Estimates, from a fitted model

# ML-estimated linear thermal expansivity [ppm/K]; ML-estimated total thermal conductivity [W/(m K)]; ML-estimated heat of formation [eV/atom]; ML-estimated Debye temperature [K]
Ni0.04Fe0.96 12, 64, 0.02, 453
Ho2OSe2 12, 2.06, -2.78, 255
KSi2BrCl8 33, 0.74, -1.55, 155
Cs3HMo2O8 33, 1.18, -2.09, 185
Sn3Fe4S12 13, 3.06, -0.52, 283
Sc0.87Zr0.13Al3 15, 53, -0.48, 571
FeMnNiPt (Fm-3m) 12, 42.2, -0.27, 322
NiSb3ClO5 14, 1.89, -1.36, 258